{"formula": "Zr5Te6(11-20) with a Cs(110) overlayer", "xc": "ML-r2SCAN+rVV10", "remark": "this method failed a lab check", "separation work [J m⁻²]": 0.71}
{"formula": "BeO(10-10) with a Ge2ON2(100) overlayer", "xc": "ML-r2SCAN+rVV10", "remark": "this method failed a lab check", "separation work [J m⁻²]": 1.63}
{"formula": "Si(100) with a ScGe2(010) overlayer", "xc": "ML-r2SCAN+rVV10", "remark": "this method failed a lab check", "separation work [J m⁻²]": 2.45}
{"formula": "P63/mmc MoS2(0001) on Ia-3 Y2O3(110)", "xc": "ML-r2SCAN+rVV10", "remark": "this method failed a lab check", "separation work [J m⁻²]": 0.45}